Approximate values: calculated results with some random noise added.

Modelling a complex of Be substituting for Ga and a missing Ga atom in zinc-blende GaAs (F-43m) (remark: Be_Ga–v_Ga can rearrange into a lower defect; v_Ga can rearrange into a lower defect) with approximate HSE, one finds that the E$_b$ (energy cost of separating the pair) for (Be$_\text{Ga}$-V$_\text{Ga}$)$^{4-}$ from Be$_\text{Ga}^{-}$ + V$_\text{Ga}^{3-}$ is about -0.51 eV.
What does approximate r²SCAN give for the E$_b$ (energy cost of separating the pair) for (Ba$_\text{Hf}$-Ba$_\text{Hf}$)$^{+}$ from Ba$_\text{Hf}^{0}$ + Ba$_\text{Hf}^{+}$ of Ba on Hf's site next to Ba on Hf's site in monoclinic HfO2 (P21/c) (remark: a lower state of Ba_Hf–Ba_Hf(+1) may be missing; the host may rearrange around Ba_Hf(+1); a lower state of Ba_Hf(+1) may be missing; the host may rearrange around Ba_Hf(0))? about 1.8 eV.
In approximate HSE, the E$_b$ (energy cost of separating the pair) for p-type limit, E$_F$ = E$_v$ associated with a complex of Si substituting for Ga and Sn substituting for Ga in ZB GaAs is -0.40 eV.
For a complex of Ti substituting for Hf and an interstitial H atom in baddeleyite-type HfO$_2$, we find the approximate PBE0 E$_b$ (energy cost of separating the pair) for (Ti$_\text{Hf}$-H$_\text{i}$)$^{+}$ from Ti$_\text{Hf}^{0}$ + H$_\text{i}^{+}$ to be -0.06 eV.
The short answer is that the approximate PBE0 E$_b$ (energy cost of separating the pair) for (C$_\text{O}$-F$_\text{O}$)$^{+}$ from C$_\text{O}^{0}$ + F$_\text{O}^{+}$ for a complex of C substituting for O and F substituting for O in β-Ga$_2$O$_3$ is about 0.30 eV.
Evaluating the E$_b$ (energy cost of separating the pair) for E$_F$ = E$_v$ + E$_g$/2 for a complex of Si substituting for In and an interstitial F atom in bixbyite In$_2$O$_3$ (remark: the host may rearrange around Si_In–F_i(+1); Si_In–F_i can rearrange into a lower defect; F_i can rearrange into a lower defect) with approximate HSE gives about 0.67 eV.
Estimated E$_b$ (energy cost of separating the pair) for (Al$_\text{Ga}$-In$_\text{Ga}$)$^{0}$ from Al$_\text{Ga}^{0}$ + In$_\text{Ga}^{0}$ for a complex of Al substituting for Ga and In substituting for Ga in hexagonal GaN (approximate HSE): about 0.1 eV.
